# A fitted model's guesses for possibly hypothetical materials (not simulated directly)

| crystal | symmetry | method | average electron effective mass [m_e] |
|---|---|---|---|
| LiSnCl₃ | Cmc2₁ | ML-r2SCAN+rVV10 | 0.93 |
| Zr₂Ir₂BiGa | Pm | ML-r2SCAN | 0.33 |
| CrI₂Cl | C2/m | ML-r2SCAN+U+rVV10 | 2.67 |
| Bi₂WO₆ | Cmce | ML-r2SCAN+U | 0.57 |
| MgCo4O8 | Pc | ML-r2SCAN+U | 7.0 |
| Be₂Zn₂Cd₃Hg₃Se₁₀ | P2₁ | ML-r2SCAN+rVV10 | 0.116 |
| K₃Cr(O₂)₄ | I-42m | ML-r2SCAN | 10.0 |
| CsH₂CrO₄ | P2₁ | ML-r2SCAN | 16.8 |